A fitted model's guesses for real and hypothetical materials:

formula & symmetry & system & method & adsorption energy of OH by RPBE [eV] \\
\hline
CrHf4 & No. 229 & (110) surface plane & ML-RPBE & -2.09 \\